| Compound | Symmetry | Case | Theory | κph [W/mK] |
|---|---|---|---|---|
| orthorhombic BaCuInS3 | Pmn21 | temperature: 300 K | ML-r²SCAN+rVV10 | 1.57 |
| hexagonal Sr2Mo3O8 | P63mc | temperature: 300 K | ML-r²SCAN+U | 4.1 |
| monoclinic BaTiZnS4 | C2/m | temperature: 300 K | ML-r²SCAN+rVV10 | 1.34 |
| Sr2AlSbO5 | Cmc21 | at 300 K | ML-r²SCAN+rVV10 | 2.77 |
| orthorhombic HfSnO4 | Cmmm | temperature: 300 K | ML-r2SCAN meta-GGA | 34.0 |
| orthorhombic CsCuO2 | Cmcm | temperature: 300 K | ML-r2SCAN meta-GGA | 5.1 |
| CuInSeS | I212121 | at 300 K | ML-r2SCAN meta-GGA | 6.2 |
| tetragonal NiAl2Se4 | I-42m | temperature: 300 K | ML-r²SCAN+rVV10 | 10.3 |
| orthorhombic CdScCrS4 | Imma | temperature: 300 K | ML-r2SCAN meta-GGA | 7.9 |
| KRbSn8N6O24 | Cm | at 300 K | ML-r2SCAN meta-GGA | 0.81 |
| triclinic SrTaF7 | P-1 | temperature: 300 K | ML-r2SCAN meta-GGA | 1.00 |
| orthorhombic AsFe2O5 | Pnma | temperature: 300 K | ML-r²SCAN+U | 3.9 |